Calculated results with some random noise added

4H-SiC in P63mc, P substituting for C and the B-on-C substitution side by side by approximate HSE06 => binding energy (positive if they attract) (Fermi level at the conduction band's bottom) 0.1 eV